Approximate values: calculated results with some random noise added.

Modelling antimonene on InSe with approximate r2SCAN+rVV10 with HSE06 band edges, one finds that the electron barrier from the lower sheet into the upper is about 0.52 eV.
For reference, the approximate r2SCAN+rVV10 with HSE06 band edges electron barrier from the lower sheet into the upper for MgPSe3 on SnSe2 is 1.15 eV.
Based on approximate r2SCAN+rVV10 with HSE06 band edges, the electron barrier from the lower sheet into the upper for a vertical MoSTe/molybdenum ditelluride heterostructure of monolayers is estimated at 0.77 eV.
As for a vertical bismuth tellurochloride/molybdenum disulfide heterostructure of monolayers, the electron barrier from the lower sheet into the upper with approximate r2SCAN+rVV10 with HSE06 band edges comes out at about -1.4 eV.
According to approximate r2SCAN+rVV10 with HSE06 band edges, the electron barrier from the lower sheet into the upper for Mo0.75W0.25Se2 on WTeS equals 0.77 eV.
The predicted electron barrier from the lower sheet into the upper for LaOCl on PdS2, using approximate r2SCAN+rVV10 with HSE06 band edges, is 1.72 eV.
Here the electron barrier from the lower sheet into the upper for a vertical tungsten ditelluride/MoSi₂N₄ heterostructure of monolayers is given by approximate r2SCAN+rVV10 with HSE06 band edges as about -0.47 eV.
System: a vertical tin selenide/gallium selenide heterostructure of monolayers; functional: approximate r2SCAN+rVV10 with HSE06 band edges; electron barrier from the lower sheet into the upper: about 0.44 eV.
If approximate r2SCAN+rVV10 with HSE06 band edges is used for a vertical zirconium nitride iodide/Bi₂Te₂Se heterostructure of monolayers, the resulting electron barrier from the lower sheet into the upper is 1.2 eV.
We report the approximate r2SCAN+rVV10 with HSE06 band edges electron barrier from the lower sheet into the upper for a vertical WTeSe/MoTeSe heterostructure of monolayers as 0.68 eV.
Checked the approximate r2SCAN+rVV10 with HSE06 band edges electron barrier from the lower sheet into the upper for a vertical MoSTe/HfSeS heterostructure of monolayers (remark: unreliable, as it has next to no gap) and got about 1.56 eV.
As for a vertical MoSi₂N₄/WTeSe heterostructure of monolayers, the electron barrier from the lower sheet into the upper with approximate r2SCAN+rVV10 with HSE06 band edges comes out at about 0.56 eV.
For a vertical hafnium triselenide/platinum dioxide heterostructure of monolayers, the approximate r2SCAN+rVV10 with HSE06 band edges electron barrier from the lower sheet into the upper is about -0.45 eV.
